Approximate values from a learned model for materials that may not exist

With ML-r2SCAN and HSE06, we obtain for monoclinic Ba₄Bi₃B₃Ru₂O₁₈ [C2/c, monoclinic] a static permittivity of 25.2.
With ML-r2SCAN+rVV10, we obtain for a Pm3̄m ThRh₃(100)/Fm3̄m NaCl(100) stack, lattice match 2 (remark: this method failed a lab check) a work of separation of 0.75 J/m².
Calculations on the InAs–In₀.₀₆₂₅Ga₀.₉₃₇₅Sb heterointerface on AlAs(001) with ML-HSE06+SOC (remark: this method failed a lab check) yield a hole barrier from the first layer into the second of -0.80 eV.
Calculations on an I4/mmm TiAl₃(001)/P4̄m2 AlInP₂(001) [zincblende (100)] stack with ML-r2SCAN+rVV10 (remark: this method failed a lab check) yield a work of separation of 2.03 J/m².
With ML-r2SCAN, we obtain for the (001) surface of TlTiTaS6 [P21/c] a surface energy of 0.11 J/m².
With ML-r2SCAN, we obtain for the (100) surface of CaPdIn4 [Cmcm] a work function of 4.05 eV.
With ML-r2SCAN, we obtain for tetragonal Zr₂NiB₂ [P4/mbm, tetragonal] an estimated band gap of 0.00 eV.
With ML-r2SCAN, we obtain for rhombohedral Mg₂HfZrN₄ [R3̄m, rhombohedral] an electronic permittivity by r2SCAN of 7.40.
With ML-r2SCAN, we obtain for monoclinic K₄Ca₈Ta₇Co₃O₃₂ [P2₁/c, monoclinic] a bulk modulus of 149 GPa.
With ML-r2SCAN, we obtain for the Mo₈P₅/AlSb(001) interface an interface energy of 1.13 J/m².
Calculations on cubic SbCa₇(111) surface [Fm3̄m, cubic] with ML-RPBE yield an adsorption energy of CO by RPBE of -1.24 eV.
Calculations on Ge0.875Sn0.125/Si0.1875Ge0.8125 on Si0.5Ge0.5(001) with ML-HSE06+SOC (remark: this method failed a lab check) yield a hole barrier from the first layer into the second of 0.46 eV.